Machine-learning estimates, not calculations

surrogate r2SCAN+rVV10 gives P21/c NdSe2(100) on I4/mmm Sr3Ti2O7(001) a work of separation of 0.6 J m-2.
surrogate r2SCAN+rVV10 predicts that P21/c MoO2(010) on I4/mcm TiSb2(110) has a work of separation of 2.27 J m-2.
surrogate r2SCAN+rVV10 gives Pnnm PtGe2(110) on P4/nmm ZrSiS(001) a work of separation of 0.54 J m-2.
surrogate r2SCAN+rVV10 predicts that the CaMg$_{2}$As$_{2}$(0001)/MgCl$_{2}$(0001) interface has a work of separation of 0.24 J m-2.